orthorhombic ferric molybdate (Fe₂Mo₃O₁₂) (space group #60), neutral vacancy on the O sublattice, O-rich / ML-r²SCAN / defect formation enthalpy ΔHf: 3.95 eV
monoclinic Rb₂Ba₂O₃ (space group #12), neutral vacancy on the O sublattice, O-rich / ML-r²SCAN / defect formation enthalpy ΔHf: 4.85 eV
tetragonal TlBaBiTeO₆ (space group #129), neutral vacancy on the Tl sublattice, Tl-rich / ML-r²SCAN / defect formation enthalpy ΔHf: 2.29 eV
tetragonal Zr₂W₄Si₅ (space group #140), neutral vacancy on the Zr sublattice, Zr-rich / ML-r²SCAN / defect formation enthalpy ΔHf: 2.95 eV
hexagonal Ni₂HfTe₂ (space group #194), neutral vacancy on the Ni sublattice, Ni-rich / ML-r2SCAN+rVV10 / defect formation enthalpy ΔHf: 0.68 eV
tetragonal Ca₃Sn₂N₂ (space group #139), neutral vacancy on the N sublattice, N-rich / ML-r²SCAN / defect formation enthalpy ΔHf: 1.13 eV
tetragonal Au₄Al₃ (space group #139), neutral vacancy on the Al sublattice, Al-rich / ML-r²SCAN / defect formation enthalpy ΔHf: 0.45 eV
Ca2FeAl6O12 (space group R-3), neutral Ca vacancy, Ca-rich / ML-r2SCAN+U / defect formation enthalpy ΔHf: 4.74 eV
tetragonal SrMg₃SnN₄ (space group #88), neutral vacancy on the N sublattice, N-rich / ML-r²SCAN / defect formation enthalpy ΔHf: 2.15 eV
orthorhombic InZr₂TiN₅ (space group #62), neutral vacancy on the N sublattice, N-rich / ML-r²SCAN / defect formation enthalpy ΔHf: 1.37 eV
hexagonal AlZn₂ (space group #194), neutral vacancy on the Zn sublattice, Zn-rich / ML-r²SCAN / defect formation enthalpy ΔHf: 0.18 eV
triclinic Sc₂Ti₆WN₉ (space group #1), neutral vacancy on the N sublattice, N-rich / ML-r²SCAN / defect formation enthalpy ΔHf: 1.56 eV
tetragonal Ta₃NbW₂ (space group #123), neutral vacancy on the Ta sublattice, Ta-rich / ML-r²SCAN / defect formation enthalpy ΔHf: 3.61 eV
Zr32O15Ta32 (space group P1), neutral Ta vacancy, Ta-rich / ML-r²SCAN / defect formation enthalpy ΔHf: 1.21 eV
LaPd2Ga (space group Pnma), neutral Ga vacancy, Ga-rich / ML-r²SCAN / defect formation enthalpy ΔHf: 1.93 eV
triclinic Tm₃Zr₃Ti₆Mn₄Ge₉ (space group #1), neutral vacancy on the Zr sublattice, Zr-rich / ML-r²SCAN / defect formation enthalpy ΔHf: 3.11 eV
Gd2Mo3Se12 (space group C2/c), neutral Gd vacancy, Gd-rich / ML-r²SCAN / defect formation enthalpy ΔHf: 6.79 eV
BaPt2Se3 (space group P41212), neutral Se vacancy, Se-rich / ML-r²SCAN / defect formation enthalpy ΔHf: 2.55 eV
trigonal Cs₂Ca₂Si₂O₇ (space group #162), neutral vacancy on the O sublattice, O-rich / ML-r2SCAN+U / defect formation enthalpy ΔHf: 6.33 eV
monoclinic Nb₂Cr₂C₃ (space group #12), neutral vacancy on the Nb sublattice, Nb-rich / ML-r²SCAN / defect formation enthalpy ΔHf: 4.57 eV
hexagonal SrRh₆Sn₃Sb (space group #187), neutral vacancy on the Sr sublattice, Sr-rich / ML-r²SCAN / defect formation enthalpy ΔHf: 3.65 eV
monoclinic YSc₂N₃ (space group #12), neutral vacancy on the N sublattice, N-rich / ML-r²SCAN / defect formation enthalpy ΔHf: 2.94 eV
Y2Zr7O2N8 (space group R-3m), neutral O vacancy, O-rich / ML-r²SCAN / defect formation enthalpy ΔHf: 5.44 eV
ScTh12 (space group Fm-3m), neutral Th vacancy, Th-rich / ML-r²SCAN / defect formation enthalpy ΔHf: 1.90 eV
triclinic C₃₀H₃₀N₂O₁₆Tm₂ (space group #2), neutral vacancy on the O sublattice, O-rich / ML-r2SCAN+rVV10 / defect formation enthalpy ΔHf: 3.81 eV
monoclinic Sr₃Ge₁₄ (space group #14), neutral vacancy on the Ge sublattice, Ge-rich / ML-r²SCAN / defect formation enthalpy ΔHf: 0.75 eV
CuScSeTe (space group I212121), neutral Cu vacancy, Cu-rich / ML-r²SCAN / defect formation enthalpy ΔHf: 0.08 eV
orthorhombic germanium monosulfide (GeS) (space group #62), neutral vacancy on the S sublattice, S-rich / ML-r2SCAN+rVV10 / defect formation enthalpy ΔHf: 2.50 eV
tetragonal zinc germanium arsenide (ZnGeAs₂) (space group #122), neutral vacancy on the Zn sublattice, Zn-rich / ML-r²SCAN / defect formation enthalpy ΔHf: 2.16 eV
Y2Se2O (space group R-3m), neutral Se vacancy, Se-rich / ML-r2SCAN+rVV10 / defect formation enthalpy ΔHf: 4.23 eV
rhombohedral RuCrN₂ (space group #166), neutral vacancy on the N sublattice, N-rich / ML-r²SCAN / defect formation enthalpy ΔHf: 1.32 eV
Mg2In3Ga3Ge2Sb6As4 (space group P21/m), neutral Sb vacancy, Sb-rich / ML-r2SCAN+rVV10 / defect formation enthalpy ΔHf: 2.05 eV